Estimated by a model fitted to DFT

ML-estimated r²SCAN+rVV10 predicts that a MgB2 (10-10) (P6/mmm)/Nb2AlC (10-10) (P63/mmc) stack has a work of separation W_sep of 3.74 J/m2.
ML-estimated r²SCAN+rVV10 predicts that a NiSi (001) (Pnma)/AgScO2 (11-20) (R-3m) stack (remark: this method failed a lab check: work of separation) has a work of separation W_sep of 1.94 J/m2.
ML-estimated r²SCAN+rVV10 predicts that Fd-3m LaRh2(100) on Fd-3m LaNi2(100) has a work of separation W_sep of 3.69 J/m2.
ML-estimated r²SCAN+rVV10 predicts that a PrPt2 (100) (Fd-3m)/LaMg3 (100) (Fm-3m) stack has a work of separation W_sep of 3.12 J/m2.
ML-estimated r²SCAN+rVV10 predicts that P-6m2 WC(11-20) on R3m NiS(11-20) has a work of separation W_sep of 2.8 J/m2.
ML-estimated r²SCAN+rVV10 gives a LaNi2 (111) (Fd-3m)/MgBr2 (0001) (P-3m1) stack (remark: this method failed a lab check: work of separation) a work of separation W_sep of 0.38 J/m2.
ML-estimated r²SCAN+rVV10 gives Pnma BaBr2(001) on Fm-3m PbS(111) a work of separation W_sep of 0.3 J/m2.
ML-estimated r²SCAN+rVV10 gives a LiZn (111) (Fd-3m)/NbC (100) (Fm-3m) stack a work of separation W_sep of 1.53 J/m2.
ML-estimated r²SCAN+rVV10 predicts that a Co2Si (001) (Pnma)/BaCl2 (100) (Pnma) stack (remark: this method failed a lab check: work of separation) has a work of separation W_sep of 0.72 J/m2.
ML-estimated r²SCAN+rVV10 predicts that Pmn21 Cu3PSe4(010) on P63/mmc MgMoN2(0001) has a work of separation W_sep of 1.79 J/m2.
ML-estimated r²SCAN+rVV10 predicts that I-43d Th3Sb4(110) on Pm-3m Rb3AuO(110) has a work of separation W_sep of 1.08 J/m2.
ML-estimated r²SCAN+rVV10 predicts that a LaB6 (111) (Pm-3m)/SrZnO2 (001) (Pnma) stack (remark: this method failed a lab check: work of separation) has a work of separation W_sep of 1.36 J/m2.
ML-estimated r²SCAN+rVV10 gives a Ta3B2 (110) (P4/mbm)/Re (10-11) (P63/mmc) stack a work of separation W_sep of 6.84 J/m2.
ML-estimated r²SCAN+rVV10 predicts that a Ni (100) (Fm-3m)/Ag2O3 (010) (Fdd2) stack (remark: this method failed a lab check: work of separation) has a work of separation W_sep of 5.41 J/m2.
ML-estimated r²SCAN+rVV10 gives Fd-3m Ge(110) on P42/mnm MnF2(100) a work of separation W_sep of 0.74 J/m2.
ML-estimated r²SCAN+rVV10 gives Pt (111)/VC (001) (rock salt structure) (remark: this method has passed no lab check, and failed one on pairs that react) a work of separation W_sep of 3.09 J/m2.
ML-estimated r²SCAN+rVV10 predicts that Fm-3m Mg2Si(111) on F-43m ZnSe(111)A has a work of separation W_sep of 1.03 J/m2.
ML-estimated r²SCAN+rVV10 predicts that a ZrRu (111) (Pm-3m)/MgAu (100) (Pm-3m) stack has a work of separation W_sep of 3.14 J/m2.
ML-estimated r²SCAN+rVV10 gives a TaS2 (0001) (P63/mmc)/AlInAs2 (100) (P-4m2) [zincblende (110)] stack (remark: this method failed a lab check: work of separation) a work of separation W_sep of 0.62 J/m2.
ML-estimated r²SCAN+rVV10 predicts that a Nb3Au (111) (Pm-3n)/ScSi (010) (Cmcm) stack has a work of separation W_sep of 2.87 J/m2.
ML-estimated r²SCAN+rVV10 gives a Sr3SnO (100) (Pm-3m)/BaO2 (001) (I4/mmm) stack (remark: this method failed a lab check: work of separation) a work of separation W_sep of 1.22 J/m2.
ML-estimated r²SCAN+rVV10 gives a NdHg (111) (Pm-3m)/PdCoO2 (0001) (R-3m) stack a work of separation W_sep of 4.04 J/m2.
ML-estimated r²SCAN+rVV10 gives a Ba3SiO5 (001) (I4/mcm)/CuI (11-20) (P63mc) stack a work of separation W_sep of 0.5 J/m2.
ML-estimated r²SCAN+rVV10 gives a Pr (0001) (P63/mmc)/RuSi (100) (P213) stack (remark: this method failed a lab check: work of separation) a work of separation W_sep of 3.51 J/m2.
ML-estimated r²SCAN+rVV10 gives Fm-3m Ca(100) on C2/m Ga4GeO8(20-1) (remark: this method failed a lab check: work of separation) a work of separation W_sep of 1.78 J/m2.
ML-estimated r²SCAN+rVV10 gives a Li (111) (Im-3m)/CaI2 (0001) (P-3m1) stack (remark: this method failed a lab check: work of separation) a work of separation W_sep of 0.24 J/m2.
ML-estimated r²SCAN+rVV10 gives a PtSn2 (110) (Fm-3m)/Ba3V2O8 (01-12) (R-3m) stack (remark: this method failed a lab check: work of separation) a work of separation W_sep of 0.53 J/m2.
ML-estimated r²SCAN+rVV10 gives P21/c Pd7Se2(10-1) on Fm-3m K2S(110) (remark: this method failed a lab check: work of separation) a work of separation W_sep of 1.09 J/m2.
ML-estimated r²SCAN+rVV10 gives Fe (110)/Ni2B (112) (CuAl2 structure) (remark: this method has passed no lab check, and failed one on pairs that react) a work of separation W_sep of 4.68 J/m2.
ML-estimated r²SCAN+rVV10 predicts that a LaSn3 (110) (Pm-3m)/MoP (10-10) (P-6m2) stack has a work of separation W_sep of 1.94 J/m2.
ML-estimated r²SCAN+rVV10 predicts that Fd-3m C(111) on Fm-3m Mg2Si(111) has a work of separation W_sep of 3.29 J/m2.
ML-estimated r²SCAN+rVV10 predicts that Sb (0001)/SiO2 (001) (α-cristobalite structure) (remark: this method failed a lab check: a work of adhesion's change between two substrates) has a work of separation W_sep of 0.81 J/m2.